Estimated by a model fitted to DFT

Within estimated r2SCAN+rVV10, R-3m KNdTe2(10-11) on Immm Rb2PtS2(011) is found to have a work of separation per unit area of 0.33 J/m^2.
Within estimated r2SCAN+rVV10, P63/mmc Be(10-11) on Pm-3m YPt3(110) is found to have a work of separation per unit area of 4.63 J/m^2.
Within estimated r2SCAN+rVV10, HfRu(100) deposited on NiS(10-11) is found to have a work of separation per unit area of 4.04 J/m^2.
Within estimated r2SCAN+rVV10, ZrS(001) deposited on Pd(110) is found to have a work of separation per unit area of 2.25 J/m^2.
Within estimated r2SCAN+rVV10, BaHI(001) deposited on AlF3(10-14) is found to have a work of separation per unit area of 0.42 J/m^2.
Within estimated r2SCAN+rVV10, I41/amd Mo2N(100) on I4/mmm WSi2(101) is found to have a work of separation per unit area of 3.19 J/m^2.
C2221 Y3TaO7(100) on Pnma Sr3SiO(100) was studied in estimated r2SCAN+rVV10, where its work of separation per unit area equals 1.88 J/m^2.
Si(110) deposited on LiC(011) was studied in estimated r2SCAN+rVV10, where its work of separation per unit area equals 0.93 J/m^2.
Within estimated r2SCAN+rVV10, CrSi2(10-10) deposited on tetragonal BaTiO3(210) is found to have a work of separation per unit area of 1.98 J/m^2.
Within estimated r2SCAN+rVV10, PbSe(110) deposited on LaYO3(100) is found to have a work of separation per unit area of 1.03 J/m^2.
Within estimated r2SCAN+rVV10, Pd(111) deposited on Na(100) is found to have a work of separation per unit area of 1.89 J/m^2.
Within estimated r2SCAN+rVV10, Fe(110) deposited on Ba2Nb5O9(001) is found to have a work of separation per unit area of 2.08 J/m^2.
Pt3Ge2(001) deposited on YSi(010) was studied in estimated r2SCAN+rVV10, where its work of separation per unit area equals 2.43 J/m^2.
Ru(0001) on TaN-terminated Ta2N(10−11) was studied in estimated r2SCAN+rVV10 (remark: this method has passed no lab check, and failed one on pairs that react), where its interface separation energy equals 3.67 J/m^2.
Within estimated r2SCAN+rVV10, cubic C(100) deposited on KNiF3(100) is found to have a work of separation per unit area of 1.69 J/m^2.
ZrC(100) deposited on LaRh2(100) was studied in estimated r2SCAN+rVV10, where its work of separation per unit area equals 2.6 J/m^2.
I41/amd Sn(110) on Pnma Co2Si(001) was studied in estimated r2SCAN+rVV10, where its work of separation per unit area equals 2.6 J/m^2.
TaN(11-20) (P-62m) deposited on LaMg2(100) was studied in estimated r2SCAN+rVV10, where its work of separation per unit area equals 2.84 J/m^2.
Within estimated r2SCAN+rVV10, CeO2(110) deposited on ThO2(110) is found to have a work of separation per unit area of 2.7 J/m^2.
R-3c LaCuO3(10-14) on Pm-3m SrTl(110) was studied in estimated r2SCAN+rVV10, where its work of separation per unit area equals 3.18 J/m^2.
Within estimated r2SCAN+rVV10, YbPd(110) deposited on TiAlN2(001) [rock salt (100)] is found to have a work of separation per unit area of 1.76 J/m^2.
Within estimated r2SCAN+rVV10, F-43m TbNiSb(100) on Fm-3m NaBr(100) is found to have a work of separation per unit area of 0.49 J/m^2.
Within estimated r2SCAN+rVV10, TiAl(001) deposited on Ta2Ni(211) is found to have a work of separation per unit area of 4.88 J/m^2.
Within estimated r2SCAN+rVV10, Cr(100) deposited on TiAl(110) is found to have a work of separation per unit area of 3.79 J/m^2.